Machine-learning estimates, not calculations

1. cubic ZnSe, Mo on Zn's site next to Ti on Zn's site: surrogate HSE06 charge-conserving binding energy for Mo_Zn(0) + Ti_Zn(+1) → Mo_Zn–Ti_Zn(+1) 0.25 eV
2. α-Al2O3, In at a site normally held by Al and the Zn_Al substitutional defect side by side: estimated HSE06 binding energy with the Fermi level at the valence band's top -0.1 eV
3. diamond cubic silicon [Fd3̄m], complex of a C interstitial defect and a vanadium interstitial defect: ML-estimated hybrid DFT (HSE06) binding energy (isolated defects minus complex) for Cᵢ′ + vanadiumᵢ× → (Cᵢ–vanadiumᵢ)′ 2.24 eV
4. anatase TiO2, Zr on the Ti sublattice adjacent to Si at a site normally held by Ti: ML-predicted HSE06 complex binding energy, Si_Ti(+1) + Zr_Ti(0) → Si_Ti–Zr_Ti(+1) 0.05 eV
5. germanium, B substituting for Ge next to substitutional Na on the Ge site: ML-predicted HSE06 energy released by the reaction B_Ge(-1) + Na_Ge(-2) → B_Ge–Na_Ge(-3) -0.1 eV
6. alpha-quartz SiO2, 1NN complex of a vacancy on the Si sublattice with a single Mg atom replacing Si: ML-HSE06 binding energy in the neutral charge state 3.58 eV
7. HfZrO4 [Pc], Sr on Hf's site next to interstitial Cu, an ordered alloy: ML-estimated HSE06 binding energy of the pair in charge state +2 0.25 eV
8. rock-salt MgO, As on O's site next to interstitial H: ML-estimated HSE06 binding energy (positive if they attract) (As_O(-1) + H_i(+1) → As_O–H_i(0)) 1.89 eV
9. zinc-blende InP [F-43m], Sn_In-Zr_In pair: surrogate HSE06 binding energy evaluated at mid-gap -0.28 eV
10. InGaZnO4 [P2/m], Sb_In-Se_O complex, an ordered alloy: surrogate HSE06 binding energy for Sb_In(+2) + Se_O(+2) → Sb_In–Se_O(+4) -1.32 eV
11. zinc-blende SiGe [F-43m], B on Si's site next to Nb on Si's site, an ordered alloy: surrogate HSE06 association energy for B_Si(-1) + Nb_Si(+1) → B_Si–Nb_Si(0) 0.32 eV
12. cubic BN, C_B-Si_N pair: estimated HSE06 stabilization energy of the pair in C_B(+1) + Si_N(0) → C_B–Si_N(+1) 1.34 eV